Learned estimates of DFT results for materials that may not exist (not simulated directly)

| formula | space group | theory | E_form [eV atom⁻¹] |
|---|---|---|---|
| Zn2Ge2SbAs3 | C2 | ML-DFT-HSE06 | -0.2 |